Estimates for ideal, clean interfaces

According to surrogate r2SCAN+rVV10, a film of HfO2(010) (Pbca) on PbF2(111) has a work of separation of 1.78 J/m².
At the surrogate r2SCAN+rVV10 level, a film of Ti3Ge(101) on ZnSnF6(01-12) (remark: this method failed a lab check: work of separation) shows a work of separation of 3.64 J/m².
At the surrogate r2SCAN+rVV10 level, the interface between Ir(001) and BaO(110) (remark: this method failed a lab check: a work of adhesion's change between two substrates) shows a work of separation of 1.62 J/m².
At the surrogate r2SCAN+rVV10 level, a film of RuB2(110) on LaOCl(001) (remark: this method failed a lab check: work of separation) shows a work of separation of 0.45 J/m².
At the surrogate r2SCAN+rVV10 level, a film of AgAlSe2(101) on K2PtCl4(100) shows a work of separation of 0.23 J/m².
According to surrogate r2SCAN+rVV10, a film of SbI3(10-11) on CaWO4(001) has a work of separation of 0.3 J/m².
According to surrogate r2SCAN+rVV10, a film of ScGe(111) on hexagonal La(0001) has a work of separation of 2.02 J/m².
According to surrogate r2SCAN+rVV10, a film of Ir(111) on Bi2Ir2O7(111) has a work of separation of 2.93 J/m².
At the surrogate r2SCAN+rVV10 level, the interface between Hf(0001) and ScPO4(100) (remark: this method failed a lab check: a work of adhesion's change between two substrates) shows a work of separation of 1.32 J/m².
According to surrogate r2SCAN+rVV10, a film of Nb3Pt(110) on Ti3Ge(110) has a work of separation of 3.92 J/m².
According to surrogate r2SCAN+rVV10, R-3m Bi(01-12) on P42/mnm IrO2(101) has a work of separation of 1.54 J/m².
At the surrogate r2SCAN+rVV10 level, Pm-3m Cu3Au(100) on I4/mmm TiAl3(112) shows a work of separation of 3.67 J/m².